ML estimates for possibly hypothetical materials:

ML-r2SCAN+rVV10 predicts that tetragonal Zr<sub>2</sub>Si(001) on a cubic ScPt(110) substrate (remark: this method failed a lab check) has a work of separation of 3.24 J/m².
ML-r2SCAN+rVV10 predicts that I-4 Ni3P(110) on P-31c Ti6O(0001) (remark: this method failed a lab check) has a work of separation of 4.37 J/m².
ML-r2SCAN+rVV10 gives monoclinic Bi<sub>2</sub>In<sub>4</sub>S<sub>9</sub>(101) on a PbFCl-type LaSF(101) substrate, lattice match 3 (remark: this method failed a lab check) a work of separation of 0.59 J/m².
ML-r2SCAN+rVV10 gives I41/a SrMoO4(101) on Fd-3m Si(111), fit 2 (remark: this method failed a lab check) a work of separation of 1.01 J/m².
ML-r2SCAN+rVV10 gives monoclinic Pd<sub>7</sub>Se<sub>2</sub>(001) on a cubic SrTiO<sub>3</sub>(110) substrate, lattice match 4 (remark: this method failed a lab check) a work of separation of 1.05 J/m².
ML-r2SCAN+rVV10 predicts that NaCl-type HoAs(100) on a t-HfO<sub>2</sub>(001) substrate (remark: this method failed a lab check) has a work of separation of 1.08 J/m².
ML-r2SCAN+rVV10 predicts that cubic ZrIr<sub>3</sub>(110) on a cubic GaSb(110) substrate (remark: this method failed a lab check) has a work of separation of 3.38 J/m².
ML-r2SCAN+rVV10 gives orthorhombic In<sub>4</sub>Se<sub>3</sub>(010) on a SiC(100) (F-43m) substrate, lattice match 2 (remark: this method failed a lab check) a work of separation of 2.47 J/m².
ML-r2SCAN+rVV10 gives cubic RbF(100) on an orthorhombic RbO(011) substrate (remark: this method failed a lab check) a work of separation of 0.24 J/m².
ML-r2SCAN+rVV10 predicts that cubic CaS(100) on a tetragonal InGaSb<sub>2</sub>(100) [zincblende (110)] substrate (remark: this method failed a lab check) has a work of separation of 0.33 J/m².
ML-r2SCAN+rVV10 gives cubic InSb(100) on a rhombohedral Bi<sub>2</sub>Te<sub>3</sub>(0001) substrate (remark: this method failed a lab check) a work of separation of 0.32 J/m².
ML-r2SCAN+rVV10 gives Fddd Sc2S3(001) on R3m Sb2TeSe2(0001) (remark: this method failed a lab check) a work of separation of 0.33 J/m².
ML-r2SCAN+rVV10 predicts that trigonal MgCl<sub>2</sub>(0001) on a trigonal SiO<sub>2</sub>(01-11) substrate (remark: this method failed a lab check) has a work of separation of 0.20 J/m².
ML-r2SCAN+rVV10 predicts that rhombohedral ZnCO<sub>3</sub>(10-14) on a tetragonal InGaAs<sub>2</sub>(100) [zincblende (110)] substrate (remark: this method failed a lab check) has a work of separation of 0.50 J/m².
ML-r2SCAN+rVV10 predicts that monoclinic Y<sub>2</sub>SiO<sub>5</sub>(10-1) on a cubic BaSnO<sub>3</sub>(110) substrate, lattice match 2 (remark: this method failed a lab check) has a work of separation of 1.77 J/m².
ML-r2SCAN+rVV10 predicts that trigonal Ni<sub>2</sub>In<sub>3</sub>(0001) on a cubic PbS(111) substrate, lattice match 2 (remark: this method failed a lab check) has a work of separation of 0.80 J/m².
ML-r2SCAN+rVV10 predicts that Cm InGa3N4(010) [wurtzite (11-20)] on F-43m AlSb(110) (remark: this method failed a lab check) has a work of separation of 1.31 J/m².
ML-r2SCAN+rVV10 predicts that F-43m AlAs(110) on Fm-3m Cu(111), fit 2 (remark: this method failed a lab check) has a work of separation of 1.82 J/m².
ML-r2SCAN+rVV10 predicts that Cmcm BaPdS2(110) on I-42d SiO2(110) (remark: this method failed a lab check) has a work of separation of 1.23 J/m².
ML-r2SCAN+rVV10 gives α-Al(100) on a hexagonal SrCuAs(0001) substrate (remark: this method failed a lab check) a work of separation of 0.97 J/m².
ML-r2SCAN+rVV10 gives tetragonal SnO<sub>2</sub>(100) on a tetragonal AlInAs<sub>2</sub>(001) [zincblende (100)] substrate (remark: this method failed a lab check) a work of separation of 0.67 J/m².
ML-r2SCAN+rVV10 gives cubic MgTe<sub>2</sub>(100) on a rutile-type RuO<sub>2</sub>(100) substrate (remark: this method failed a lab check) a work of separation of 1.41 J/m².
ML-r2SCAN+rVV10 gives tetragonal Sn(100) on a thortveitite-type Lu<sub>2</sub>Si<sub>2</sub>O<sub>7</sub>(010) substrate, lattice match 2 (remark: this method failed a lab check) a work of separation of 0.76 J/m².
ML-r2SCAN+rVV10 predicts that Fd-3m PrMg2(111) on Cc Cu2SiSe3(010) (remark: this method failed a lab check) has a work of separation of 2.17 J/m².